# ML estimates for materials that may not exist (not calculations)

ML-r2SCAN+rVV10 run on a-B0.738N0.262:H (35 at.% H, ρ = 2.139 g/cm³) (remark: a learned potential made the glass) finished: E_form = -0.2 eV atom⁻¹
ML-r2SCAN+rVV10 run on a-Se-Ga-Si (26 at.% Ga and 8 at.% Si, balance Se) (remark: a learned potential made the glass) finished: E_form = -0.5 eV atom⁻¹
ML-r2SCAN+rVV10 run on amorphous Al66Pd34 oxide (remark: a learned potential made the glass) finished: E_form = -2.5 eV atom⁻¹
ML-r2SCAN+rVV10 run on amorphous Hf83Te17 oxide (remark: a learned potential made the glass) finished: E_form = -3.3 eV atom⁻¹
ML-r2SCAN+rVV10 run on amorphous hafnium aluminum zirconium oxide (Hf0.6Al0.31Zr0.09O1.845) (remark: a learned potential made the glass) finished: E_form = -3.6 eV atom⁻¹
ML-r2SCAN+rVV10 run on a-(Hf0.65Ti0.27Si0.08)O2 (remark: a learned potential made the glass) finished: E_form = -3.6 eV atom⁻¹
ML-r2SCAN+rVV10 run on amorphous tin hafnium aluminum oxide (Sn0.7Hf0.17Al0.13O1.935) (remark: a learned potential made the glass) finished: E_form = -2.2 eV atom⁻¹
ML-DFT (r2SCAN) run on amorphous W7Li3 alloy (remark: a learned potential made the glass) finished: E_form = 0.5 eV atom⁻¹
ML-r2SCAN+rVV10 run on amorphous yttrium phosphorus aluminum oxide (Y0.52P0.44Al0.04O1.94) (remark: a learned potential made the glass) finished: E_form = -3.3 eV atom⁻¹
ML-r2SCAN+rVV10 run on amorphous Zr52Sc28Nb20 oxide (remark: a learned potential made the glass) finished: E_form = -3.5 eV atom⁻¹
ML-r2SCAN+rVV10 run on a-Pd-H (9 at.% H, balance Pd, ρ = 2.359 g/cm³) (remark: a learned potential made the glass) finished: E_form = 0.0 eV atom⁻¹
ML-r2SCAN+rVV10 run on a-Ge-Hf-S (30 at.% Hf and 27 at.% S, balance Ge) (remark: a learned potential made the glass) finished: E_form = -0.7 eV atom⁻¹
ML-r2SCAN+rVV10 run on amorphous Sn61Ge16Zn13Si10 oxide (remark: a learned potential made the glass) finished: E_form = -1.8 eV atom⁻¹
ML-r2SCAN+rVV10 run on amorphous Si94B6 oxynitride with 30% N (remark: a learned potential made the glass) finished: E_form = -2.3 eV atom⁻¹
ML-DFT (r2SCAN) run on amorphous Co74B10Sr9Ca7 (remark: a learned potential made the glass) finished: E_form = 0.1 eV atom⁻¹
ML-DFT (r2SCAN) run on amorphous Ni-W-P-Co alloy (36 at.% W, 12 at.% P and 4 at.% Co, balance Ni) (remark: a learned potential made the glass) finished: E_form = 0.0 eV atom⁻¹